Surrogate-model predictions

Calculations on Fe_Au–V_Au pair in fcc Au with ML-predicted r2SCAN yield a migration barrier of 0.6 eV.

With ML-predicted r2SCAN, we obtain for migration of interstitial Ni in In2O3 (Ia-3) (bixbyite, charge 0) an activation energy for migration of 0.83 eV.

Calculations on Ru atom at an interstitial site, q = 0 in monoclinic ZrO2 with ML-predicted r2SCAN yield a kinetic barrier to long-range diffusion of 2.48 eV.

With ML-predicted HSE06, we obtain for Si on interstitial sites with charge +2 in BAs (F-43m) (zinc-blende) a migration barrier of 1.63 eV.

With surrogate r2SCAN, we obtain for Pt_int^+1 in zinc-blende ZnTe a migration energy of 0.32 eV.

With surrogate r2SCAN, we obtain for the -1 state of substitutional Cu on the C sublattice diffusing with a C vacancy in SiC (F-43m) (3C) a migration barrier of 5.13 eV.

Calculations on W_int [+4] in wurtzite BeO with ML-HSE06 yield a kinetic barrier to long-range diffusion of 2.92 eV.

With estimated r2SCAN, we obtain for Ag atom at an interstitial site carrying total charge +2 in zinc-blende GaP an energy barrier for diffusion (excluding formation) of 0.6 eV.

Calculations on interstitial Sr atoms in charge state +2 in SiGe (ordered zinc-blende) with ML-r2SCAN yield an energy barrier for diffusion (excluding formation) of 1.71 eV.

With ML-predicted r2SCAN, we obtain for O-site C with an adjacent O vacancy carrying total charge +2 in α-Al2O3 a migration barrier of 2.69 eV.

With ML-estimated r2SCAN, we obtain for Zn(i) with charge +3 in TiO2 (I41/amd) (anatase) a migration enthalpy of 1.01 eV.

Calculations on mobile interstitial Au with charge +1 in HfO2 (P21/c) (monoclinic) with surrogate r2SCAN yield a rate-limiting migration barrier of 2.58 eV.

Calculations on Zr substituting Si and migrating via a Si vacancy in C54 TiSi2 with ML-predicted r2SCAN yield a hopping barrier for long-range diffusion of 1.53 eV.

With ML-predicted r2SCAN, we obtain for Sb in interstitial configuration in the +1 charge state in AlN (wurtzite) a kinetic barrier to long-range diffusion of 1.52 eV.

Calculations on Fe migration by the vacancy mechanism in GaAs (F-43m) (zinc-blende, on Ga's site, paired with a vacancy of Ga, charge +2) with estimated HSE06 yield an activation energy for migration of 2.4 eV.

With ML-predicted HSE06, we obtain for Ag(i) carrying total charge 0 in Ge (Fd-3m) (diamond-cubic) a long-range migration barrier of 0.33 eV.

Calculations on vacancy-assisted Sr on Zn sites (with V_Zn) with charge -2 in ZnO (wurtzite) with estimated HSE06 yield a migration barrier of 1.64 eV.

With estimated r2SCAN, we obtain for diffusing N interstitials carrying total charge -3 in CaF2 (Fm-3m) (fluorite-type) a migration energy of 1.63 eV.

With surrogate HSE06, we obtain for Be in interstitial configuration in the +2 charge state in CdTe (F-43m) (zinc-blende) a long-range migration barrier of 0.65 eV.

Calculations on W migration by the interstitial mechanism in Ga2O3 (C2/m) (β-phase, charge +2) with ML-predicted HSE06 yield a migration barrier of 1.26 eV.

Calculations on I_O bound to a nearest-neighbour O vacancy with charge +1 in SnO (tetragonal) with ML-r2SCAN yield an activation energy for migration of 2.2 eV.

With ML-r2SCAN, we obtain for mobile interstitial F in charge state -1 in SrTiO3 (tetragonal) a migration barrier of 1.01 eV.

Calculations on Be on interstitial sites carrying total charge 0 in La2O3 (P-3m1) (hexagonal) with surrogate r2SCAN yield a hopping barrier for long-range diffusion of 1.07 eV.

Calculations on Sn migration by the interstitial mechanism in WS2 (P63/mmc) (bulk 2H, charge +2) with ML-predicted HSE06 yield an activation energy for migration of 1.42 eV.

Calculations on Pd_int in charge state +2 in SiO2 (α-quartz) with ML-predicted HSE06 yield a kinetic barrier to long-range diffusion of 0.51 eV.

Calculations on vacancy-assisted Mn on Y sites (with V_Y) [+1] in YOF (rhombohedral) with surrogate HSE06 yield an energy barrier for diffusion (excluding formation) of 3.4 eV.

With ML-r2SCAN, we obtain for Cu in interstitial configuration carrying total charge -1 in rock-salt MgO a migration enthalpy of 0.74 eV.

With ML-predicted r2SCAN, we obtain for Pd_int(+1) in In0.5Ga0.5As, with In and Ga in alternate (001) planes (the real alloy is mostly random) a migration barrier of 0.29 eV.

Calculations on interstitially diffusing Sb [-1] in Si (diamond-cubic) with ML-HSE06 yield a migration enthalpy of 0.84 eV.